Estimates for ideal, clean interfaces

surrogate r²SCAN+rVV10 predicts that B35 CoSn(20-21)/orthorhombic Ta$_5$B$_6$(010) has a work of separation of 4.03 J/m².

surrogate r²SCAN+rVV10 gives Im-3m Na(111) on Pm-3m Ti3InN(111) a work of separation of 1.16 J/m².

surrogate r²SCAN+rVV10 gives TiSi$_2$(010) (Cmcm)/tetragonal MnPd(001) a work of separation of 3.41 J/m².

surrogate r²SCAN+rVV10 gives α-V$_3$S(100)/cubic ZnTe(110) (remark: this method failed a lab check: work of separation) a work of separation of 1.51 J/m².

surrogate r²SCAN+rVV10 gives Fm-3m Al(111) on I4/mcm Mo5Ge3(110) a work of separation of 3.32 J/m².

surrogate r²SCAN+rVV10 gives A15 Nb$_3$Te(100)/cubic AlP(110) (remark: this method failed a lab check: work of separation) a work of separation of 2.13 J/m².

surrogate r²SCAN+rVV10 predicts that orthorhombic Cu$_3$Sn(021)/orthorhombic Ni$_2$Si(101) has a work of separation of 2.82 J/m².

surrogate r²SCAN+rVV10 predicts that body-centered cubic V(111)/trigonal CaMg$_2$Sb$_2$(0001) (remark: this method failed a lab check: work of separation) has a work of separation of 2.11 J/m².